Estimated by a model fitted to DFT

- orthorhombic AuSn4(001)/tetragonal Sr4As2O(001): ML-estimated r2SCAN+rVV10 (remark: this method failed a lab check: work of separation) work of separation 1 J/m²
- hexagonal Hf(0001)/cubic BP(111)B: ML-estimated r2SCAN+rVV10 (remark: this method failed a lab check: work of separation) work of separation 3.9 J/m²
- cubic GaAs(111)A/hexagonal SrAgP(10-10): ML-estimated r2SCAN+rVV10 work of separation 1 J/m²
- monoclinic Pt5Se4(001)/perovskite YScO3(001): ML-estimated r2SCAN+rVV10 (remark: this method failed a lab check: work of separation) work of separation 0.9 J/m²
- hexagonal Ta4AlC3(0001)/orthorhombic Cu2GeTe3(101): ML-estimated r2SCAN+rVV10 work of separation 2.7 J/m²
- Pnma BaI2(100) on F-43m ZnS(100): ML-estimated r2SCAN+rVV10 work of separation 0.9 J/m²
- I4/mmm NbPd3(001) on Fm-3m CoSi2(111): ML-estimated r2SCAN+rVV10 work of separation 3.8 J/m²
- Al(111) on top of fluorite-structured CoSi2(110): ML-estimated r2SCAN+rVV10 (remark: this method has passed no lab check, and failed one on pairs that react) work of separation 2.6 J/m²
- fcc Pt(111)/tetragonal W5Si3(110): ML-estimated r2SCAN+rVV10 work of separation 5.2 J/m²
- cubic InP(111)A/rhombohedral ZnPdF6(0001): ML-estimated r2SCAN+rVV10 work of separation 2.6 J/m²
- rhombohedral As(0001)/tetragonal NbPd3(101): ML-estimated r2SCAN+rVV10 work of separation 3 J/m²
- Fm-3m Al(111) on P6/mmm YGa2(10-11): ML-estimated r2SCAN+rVV10 work of separation 1.8 J/m²
- Au(111) on top of pseudobrookite-structured Ta3N5(110): ML-estimated r2SCAN+rVV10 (remark: this method failed its lab check) work of separation 1 J/m²
- K(110) on top of Al-terminated 211 MAX-structured Ti2AlC(0001): ML-estimated r2SCAN+rVV10 (remark: this method has passed no lab check, and failed one on pairs that react) work of separation 0.7 J/m²
- cubic ZrMo2(111)/orthorhombic Ag2GeO3(010): ML-estimated r2SCAN+rVV10 (remark: this method failed a lab check: work of separation) work of separation 4.3 J/m²
- Fd-3m LaRh2(100) on Fd-3m PrPt2(100): ML-estimated r2SCAN+rVV10 work of separation 4.2 J/m²
- Pnma Cr3C2(001) on Fm-3m CoSi2(110): ML-estimated r2SCAN+rVV10 work of separation 4.3 J/m²
- R-3m PtTe(0001) on Cmc21 Al4CO4(110): ML-estimated r2SCAN+rVV10 (remark: this method failed a lab check: work of separation) work of separation 0.3 J/m²
- Fd-3m LiZn(111) on Fm-3m Pd(111): ML-estimated r2SCAN+rVV10 work of separation 3 J/m²
- rhombohedral Bi4Se3(0001)/orthorhombic FeAl6(001): ML-estimated r2SCAN+rVV10 work of separation 1.1 J/m²
- AlB2-type YbSi2(11-20)/tetragonal HfH2(112): ML-estimated r2SCAN+rVV10 work of separation 1.8 J/m²
- Ba(110) on top of N-terminated ε-Fe2N-structured Ta2N(11−21): ML-estimated r2SCAN+rVV10 (remark: this method has passed no lab check, and failed one on pairs that react) work of separation 1.7 J/m²
- I-4 ZnGa2Se4(001) on Pm-3m KZnF3(100): ML-estimated r2SCAN+rVV10 work of separation 0.7 J/m²
- Pm-3m YAg(111) on R-3 BiI3(0001): ML-estimated r2SCAN+rVV10 (remark: this method failed a lab check: work of separation) work of separation 1.3 J/m²
- P-62m TaN(10-11) on P-4m2 Ga2AsP(100) [zincblende (110)]: ML-estimated r2SCAN+rVV10 (remark: this method failed a lab check: work of separation) work of separation 1.8 J/m²
- bcc W(110)/L12 Ni3Si(100): ML-estimated r2SCAN+rVV10 work of separation 5.6 J/m²
- cubic YSe(100)/tetragonal MoSi2(001): ML-estimated r2SCAN+rVV10 work of separation 1.9 J/m²
- cubic TiN(100)/monoclinic Ba3P14(010): ML-estimated r2SCAN+rVV10 (remark: this method failed a lab check: work of separation) work of separation 0.6 J/m²
- P63/mmc BN(0001) on P212121 BaGeO3(001): ML-estimated r2SCAN+rVV10 work of separation 0.4 J/m²
- Cmmm Nb5B6(010) on Pa-3 ZnSe2(100): ML-estimated r2SCAN+rVV10 (remark: this method failed a lab check: work of separation) work of separation 3.5 J/m²
- cubic HfO2(111)/cubic CuI(100): ML-estimated r2SCAN+rVV10 work of separation 0.4 J/m²
- cubic Ir(111)/orthorhombic YGe(010): ML-estimated r2SCAN+rVV10 work of separation 3.9 J/m²